These notes report only estimates from a machine-learned model of what the named methods would give, not calculations or measurements. Some random noise has been added.

If surrogate hybrid DFT (HSE06) is used for one chlorine atom in an interstitial position added to the vacancy-dopant cluster As3V in Ge, the resulting interstitial detachment energy (cost of moving the added interstitial far from the cluster, all species neutral) is about 2.71 eV.
The relaxed work of separation for a layer of Sb (0001) on a substrate of Ta2Si (101) (CuAl2 type) with fluorine at an areal density of 14.3 nm^-2 sandwiched between them (remark: this method has passed no lab check, and failed one on pairs that react), according to surrogate r2SCAN+rVV10, is about 0.4 J m⁻².
Turning to the copper interstitial attached to a complex of one vacancy and two Al on adjoining lattice sites in diamond-cubic germanium, the surrogate hybrid DFT (HSE06) neutral-interstitial binding energy amounts to 3.1 eV.
Checked the surrogate r2SCAN+rVV10 relaxed work of separation for a film of V (110) on Y2O3 (110) (bixbyite type) with 0.92 ML of oxygen at the interface (remark: this method failed a lab check: a work of adhesion's change between two substrates) and got about 1.44 J m⁻².
Estimated relaxed adhesion energy (work per area to split the interface, minimized over which surface keeps the impurity) for the Ta (110)/AlF3 (10-10) (rhombohedral trifluoride type) interface after the addition of oxygen at a dose of 1.2e15 cm^-2 (remark: not checked against measurements) (surrogate DFT (r2SCAN)): 0.1 J m⁻².
In the case of a layer of NiAl (110) on a substrate of NiSi2 (110) (fluorite type) with 12.7 atoms of fluorine per square nanometre sandwiched between them (remark: this method has passed no lab check, and failed one on pairs that react), the work of separation from surrogate r2SCAN+rVV10 is about 0.2 J m⁻².
Going by surrogate DFT (r2SCAN), the relaxed separation work for TiN (001) bonded to TiO2-terminated SrTiO3 (001) (cubic perovskite type) with 0.19 ML of nitrogen in between (remark: not checked against measurements) should be 0.6 J m⁻².
With the surrogate DFT (r2SCAN) functional, the segregation energy (final minus initial energy as the dopant leaves the semiconductor interior for the best interface site) for the B_i defect sitting between the V2B3 film and the Si (001) surface (remark: an idealized interface) works out to about -4.1 eV.
As for La2O3 (0001) (A-type sesquioxide type) covered first with an amount of magnesium equivalent to 0.22 ML and then with Cr (110) (remark: this method failed a lab check: a work of adhesion's change between two substrates), the work of adhesion (energy per area to part the interface into relaxed surfaces, leaving the impurity where the energy is lower) with surrogate r2SCAN+rVV10 comes out at 1.0 J m⁻².
With exchange and correlation described by surrogate hybrid DFT (HSE06), the binding energy (positive if they attract) (between neutral defects) for a vacancy of Ga next to Sb on Ga's site in InGaZnO4 (P2/m, an ordered alloy) is 4.6 eV.
When an extra scandium atom between lattice sites placed at the W5Si3 (W5Si3 type)-on-Si (111) interface (remark: an idealized interface) is treated with surrogate DFT (r2SCAN), the interface segregation energy (referenced to the dopant inside the semiconductor, negative if the best interface site attracts it) is -2.2 eV.
Within surrogate hybrid DFT (HSE06), the binding energy (positive if they attract) (between neutral defects) for Ag_{i}-S_{O} in hexagonal La2O3 (P-3m1, trigonal) comes to about 0.4 eV.
For a H_i-Cr_i pair in 2H-tungsten diselenide (P63/mmc), surrogate hybrid DFT (HSE06) gives the complex binding energy (positive means attraction) for neutral pair from neutral constituents as about 0.96 eV.
Surrogate hybrid DFT (HSE06) predicts the binding energy (positive if they attract) (between neutral defects) for Ge-site Ga next to Si-site vanadium in zinc-blende Si₀.₅Ge₀.₅ (F4̄3m, ordered mixed crystal) to be 1.1 eV.
We report the surrogate DFT (r2SCAN) segregation energy (energy change on moving the dopant from inside the semiconductor to its most stable interface site) for the sodium interstitial at the junction of Yb3Si5 (AlB2 type with ordered vacancies) and SiGe (001) (remark: an idealized interface) as 0.0 eV.
